ML-DFT (r2SCAN) gives paired Tb-on-Sn and Sn-on-Tb antisites in C5 Sn3 Tb2 (R-3m) (charge: 0) an antisite pair formation energy (nearby sites) of 2.2 eV. ML-DFT (r2SCAN) predicts that the (21-31) surface of HgZn15 (P-6m2) has a γ_surf of 0.7 J m⁻². ML-DFT (r2SCAN) gives amorphous Sn54In28Sc18 oxide (remark: a learned potential made the glass) a static relative permittivity of 16. ML-r²SCAN+rVV10 gives Ge30Sb41Se29 glass (remark: a learned potential made the glass) an elastic modulus of 33 GPa. ML-DFT (r2SCAN) predicts that Ge1 S4 Zn2 (I-4) has a r2SCAN-calculated ε_inf of 5.7. ML-r²SCAN+rVV10 with HSE06 band edges predicts that Ni3B(010) [Pnma] on Si2CN4(100) [Aea2] (remark: this method failed a lab check) has a ΦBn of 3.3 eV. ML-DFT (r2SCAN) gives N2 O7 Si2 Sm2 Y2 (C2/c) a CBM effective mass of 1.5 m_e. ML-DFT (r2SCAN) gives Hg2 K3 Pd1 (Immm) a bulk modulus K of 14 GPa.